Estimated by a model fitted to DFT

P6$_{3}$/mmc Ti(10$\bar{1}$0) on top of I4$_{1}$/a SrZnF$_{4}$(001) was studied in ML-r²SCAN+rVV10 (remark: this method failed a lab check: work of separation), where its work of separation per unit area equals 1.71 J/m2. Pm$\bar{3}$m PrMg(100) on top of P6$_{3}$/mmc TiSe(10$\bar{1}$0) was studied in ML-r²SCAN+rVV10, where its work of separation per unit area equals 1.71 J/m2. Within ML-r²SCAN+rVV10, Pbca HfO$_{2}$(010) on top of Fm$\bar{3}$m KF(100) is found to have a work of separation per unit area of 1.11 J/m2. I4/mmm HfH2(112) on P6422 TaSi2(10-11) was studied in ML-r²SCAN+rVV10, where its work of separation per unit area equals 2.96 J/m2. Within ML-r²SCAN+rVV10, P3$_{1}$21 BeF$_{2}$(10$\bar{1}$0) on top of P6$_{3}$/mmc Na$_{3}$Sb(0001) is found to have a work of separation per unit area of 0.74 J/m2. Within ML-r²SCAN+rVV10, Pm$\bar{3}$m MgPd(110) on top of Pm$\bar{3}$m CsPbBr$_{3}$(110) (remark: this method failed a lab check: work of separation) is found to have a work of separation per unit area of 0.55 J/m2. P6$_{3}$/mmc PtSn(10$\bar{1}$0) on top of Pm$\bar{3}$m YbPd(110) was studied in ML-r²SCAN+rVV10, where its work of separation per unit area equals 2.15 J/m2. P6$_{3}$/mmc Hf$_{3}$Al$_{3}$C$_{5}$(0001) on top of Pm$\bar{3}$m YbHg(111) was studied in ML-r²SCAN+rVV10, where its work of separation per unit area equals 2.26 J/m2. Within ML-r²SCAN+rVV10, Pm$\bar{3}$n Mo$_{3}$Si(110) on top of I4/mmm NbGa$_{3}$(112) is found to have a work of separation per unit area of 4.02 J/m2. Within ML-r²SCAN+rVV10, Pm$\bar{3}$m NiAl(110) on top of F$\bar{4}$3m AlP(110) (remark: this method failed a lab check: work of separation) is found to have a work of separation per unit area of 1.53 J/m2. Within ML-r²SCAN+rVV10, Cmcm YGe(001) on top of P4$_{2}$/nmc HfO$_{2}$(100) (remark: this method failed a lab check: work of separation) is found to have a work of separation per unit area of 1.8 J/m2. Pnnm Bi$_{2}$O$_{2}$S(110) on top of I4/mmm K$_{2}$MgH$_{4}$(001) was studied in ML-r²SCAN+rVV10, where its work of separation per unit area equals 0.46 J/m2. Within ML-r²SCAN+rVV10, I$\bar{4}$2m Zr$_{3}$GeO$_{8}$(001) on top of Fm$\bar{3}$m SrSe(100) is found to have a work of separation per unit area of 0.55 J/m2. P2$_{1}$/c MoO$_{2}$(10$\bar{1}$) on top of Pm$\bar{3}$m Na$_{3}$OCl(110) was studied in ML-r²SCAN+rVV10 (remark: this method failed a lab check: work of separation), where its work of separation per unit area equals 0.67 J/m2. Within ML-r²SCAN+rVV10, Pm-3m ScAl3(100) on I4/mmm In(001) is found to have a work of separation per unit area of 1.64 J/m2. Within ML-r²SCAN+rVV10, Pbam Y$_{4}$C$_{5}$(110) on top of Fm$\bar{3}$m CeO$_{2}$(111) (remark: this method failed a lab check: work of separation) is found to have a work of separation per unit area of 2.41 J/m2. Pna21 BiInO3(010) on Pm-3m CsPbF3(110) was studied in ML-r²SCAN+rVV10, where its work of separation per unit area equals 0.78 J/m2. P6$_{3}$/mmc Ti$_{2}$AlC(0001) on top of Fm$\bar{3}$m HoS(100) was studied in ML-r²SCAN+rVV10, where its work of separation per unit area equals 2.32 J/m2. Within ML-r²SCAN+rVV10, Ta(110) on an Y$_{2}$SiO$_{5}$($\bar{1}$11) substrate (remark: this method failed a lab check: a work of adhesion's change between two substrates) is found to have an interface separation energy of 1.58 J/m2. Within ML-r²SCAN+rVV10, Pm$\bar{3}$m ErMg(111) on top of Im$\bar{3}$m Mo(111) is found to have a work of separation per unit area of 3.59 J/m2. Cmcm YSi(111) on top of I4$_{1}$md NbAs(101) was studied in ML-r²SCAN+rVV10, where its work of separation per unit area equals 2.1 J/m2. Within ML-r²SCAN+rVV10, Pm$\bar{3}$m MgPd(110) on top of Pnma Ni$_{3}$B(010) is found to have a work of separation per unit area of 3.22 J/m2. I4$_{1}$/amd Sn(110) on top of Fm$\bar{3}$m ErAs(100) was studied in ML-r²SCAN+rVV10, where its work of separation per unit area equals 0.88 J/m2. Within ML-r²SCAN+rVV10, Pnnm CuSe2(010) on I41/amd TiO2(101) (remark: this method failed a lab check: work of separation) is found to have a work of separation per unit area of 0.45 J/m2. Within ML-r²SCAN+rVV10, P6/mmm AlB2(10-12) on P21/m MoTe2(001) is found to have a work of separation per unit area of 0.74 J/m2. P$\bar{3}$m1 TiTe$_{2}$(0001) on top of P$\bar{3}$m1 CaI$_{2}$(0001) was studied in ML-r²SCAN+rVV10 (remark: this method failed a lab check: work of separation), where its work of separation per unit area equals 0.17 J/m2. Within ML-r²SCAN+rVV10, Fm-3m HfO2(110) on P3121 BeF2(10-10) is found to have a work of separation per unit area of 1.47 J/m2. Within ML-r²SCAN+rVV10, P6$_{3}$/mmc Nd(0001) on top of P$\bar{6}$m2 ZrTe(11$\bar{2}$0) is found to have a work of separation per unit area of 2.11 J/m2. Within ML-r²SCAN+rVV10, Pm$\bar{3}$m HoHg(111) on top of F$\bar{4}$3m TbNiSb(100) (remark: this method failed a lab check: work of separation) is found to have a work of separation per unit area of 2.42 J/m2. I4/mmm ZrH$_{2}$(112) on top of Pm$\bar{3}$m LaZn(110) was studied in ML-r²SCAN+rVV10, where its work of separation per unit area equals 1.81 J/m2. Cmc2$_{1}$ Ge$_{2}$ON$_{2}$(100) on top of P$\bar{3}$m1 CaZn$_{2}$P$_{2}$(10$\bar{1}$1) was studied in ML-r²SCAN+rVV10, where its work of separation per unit area equals 1.59 J/m2. Pm$\bar{3}$m TiRu(100) on top of I4/mcm Ba$_{3}$TiS$_{5}$(001) was studied in ML-r²SCAN+rVV10 (remark: this method failed a lab check: work of separation), where its work of separation per unit area equals 1.37 J/m2.